Machine-learning estimates, not calculations

R3̄c InF₃(112̄0)/Cmc2₁ Ge₂ON₂(100) was studied in ML-r²SCAN+rVV10, where its work of separation equals 2.39 J/m².
P6₂22 NbGe₂(0001)/Pm3̄m LaPd₃(111) was studied in ML-r²SCAN+rVV10, where its work of separation equals 2.65 J/m².
Within ML-r²SCAN+rVV10, Im3̄m Li(110)/Pm3̄m TiTc(111) is found to have a work of separation of 2.22 J/m².
I-42d CdSnAs2(110) on Fm-3m NaH(100) was studied in ML-r²SCAN+rVV10, where its work of separation equals 0.33 J/m².
Within ML-r²SCAN+rVV10, Fddd Ag2SO4(011) on Fm-3m Ba2MgWO6(110) is found to have a work of separation of 0.87 J/m².
Within ML-r²SCAN+rVV10, Co(0001) deposited on Y-terminated YB₂(112̄1) (remark: this method has passed no lab check, and failed one on pairs that react) is found to have a work of separation of 2.34 J/m².
Within ML-r²SCAN+rVV10, Rh(001) on Mo-ended Mo3Si(001) (A15 structure) (remark: this method has passed no lab check, and failed one on pairs that react) is found to have a work of separation of 5.42 J/m².
Within ML-r²SCAN+rVV10, Immm Sr₂PdO₃(001)/Cmcm AgCuS(100) is found to have a work of separation of 0.51 J/m².
Within ML-r²SCAN+rVV10, P63/mmc Ta4AlC3(0001) on Pm-3m ThRh3(111) is found to have a work of separation of 4.57 J/m².
Within ML-r²SCAN+rVV10, Im-3m Ta(110) on P63/mmc ZrNi3(0001) is found to have a work of separation of 4.5 J/m².
R3m MoS2(0001) on P63/mmc K3Bi(0001) was studied in ML-r²SCAN+rVV10, where its work of separation equals 0.43 J/m².
Within ML-r²SCAN+rVV10, P6₃/mcm Y₅Ge₃(101̄0)/Immm V₃B₄(110) is found to have a work of separation of 3.12 J/m².
Within ML-r²SCAN+rVV10, Pnnm Pd₂B(010)/Ia3̄ La₂O₃(110) (remark: this method failed a lab check: work of separation) is found to have a work of separation of 1.25 J/m².
Within ML-r²SCAN+rVV10, P3̄m1 La₂O₂S(0001)/F4̄3m InP(111)B is found to have a work of separation of 0.86 J/m².
P4₂/mnm Ti₂N(110)/Pm3̄n Nb₃Pt(111) was studied in ML-r²SCAN+rVV10, where its work of separation equals 4.59 J/m².
Cmcm ZrSi₂(010)/P2/c InTaO₄(110) was studied in ML-r²SCAN+rVV10 (remark: this method failed a lab check: work of separation), where its work of separation equals 2.44 J/m².
Within ML-r²SCAN+rVV10, I4/mcm Co₂B(101)/Pm3̄m KMgF₃(100) (remark: this method failed a lab check: work of separation) is found to have a work of separation of 0.8 J/m².
P6/mmm YGa₂(101̄1)/Pm3̄m ErMg(110) was studied in ML-r²SCAN+rVV10, where its work of separation equals 2.23 J/m².
Pm-3n V3Sn(110) on I4/mmm In(110) was studied in ML-r²SCAN+rVV10, where its work of separation equals 3.07 J/m².
Within ML-r²SCAN+rVV10, Ibam V6Si5(010) on Fm-3m ZrC(100) is found to have a work of separation of 2.99 J/m².
Fm-3m YB12(111) on P-31c Ti3O(0001) was studied in ML-r²SCAN+rVV10, where its work of separation equals 8.75 J/m².
Pm3̄n V₃Sb(100)/P6̄2m Pt₂Ge(101̄0) was studied in ML-r²SCAN+rVV10, where its work of separation equals 4.23 J/m².
P63/mmc V2AlC(0001) on I-42d SiO2(110) was studied in ML-r²SCAN+rVV10 (remark: this method failed a lab check: work of separation), where its work of separation equals 2.72 J/m².
Within ML-r²SCAN+rVV10, P3̄m1 MgAl₂C₂(0001)/I4̄2d MgGeP₂(100) is found to have a work of separation of 1.27 J/m².
P4₂/mnm CrO₂(101)/Pm3̄m YbIn(111) was studied in ML-r²SCAN+rVV10, where its work of separation equals 2.65 J/m².
P4₂/ncm AuBr(001)/P3̄m1 CaMg₂Sb₂(0001) was studied in ML-r²SCAN+rVV10, where its work of separation equals 0.37 J/m².
P4₂/mnm IrO₂(100)/Pna2₁ CdP₂(100) was studied in ML-r²SCAN+rVV10 (remark: this method failed a lab check: work of separation), where its work of separation equals 1.59 J/m².
I4/mcm Zr₂Si(001)/Pm3̄m LiTl(100) was studied in ML-r²SCAN+rVV10, where its work of separation equals 2.47 J/m².
Within ML-r²SCAN+rVV10, P4₂/mnm GeO₂(101)/Fm3̄m ScN(100) is found to have a work of separation of 1.25 J/m².
Within ML-r²SCAN+rVV10, P2/c InNbO₄(110)/F4̄3m CdS(110) is found to have a work of separation of 0.56 J/m².
Within ML-r²SCAN+rVV10, Pmmn Cu₃Al(021)/I4/mcm TlInSe₂(110) (remark: this method failed a lab check: work of separation) is found to have a work of separation of 1.33 J/m².
Pnma Sr₂Ge(100)/Cmcm MgTi₂O₅(110) was studied in ML-r²SCAN+rVV10, where its work of separation equals 1.26 J/m².